Learned estimates of DFT results for possibly hypothetical materials:

Ca2Rh4In3Al [P-4m2] by ML-r2SCAN meta-GGA → plasma energy ħω_p 3.70 eV